Estimated by a model fitted to DFT

ML-estimated r2SCAN+rVV10 predicts that a cubic CdF2 (111)/hexagonal perovskite Ba5Nb4O15 (0001) junction has a work of separation of 0.56 J m⁻².
ML-estimated r2SCAN+rVV10 predicts that Fd-3m ZnGa2O4(111) on Cmcm CsCuO(010) has a work of separation of 1.79 J m⁻².
ML-estimated r2SCAN+rVV10 gives a B32 LiGa (111)/rhombohedral NiS (02-21) junction a work of separation of 1.54 J m⁻².
ML-estimated r2SCAN+rVV10 gives a cubic Fe (100)/bct In (110) junction a work of separation of 2.73 J m⁻².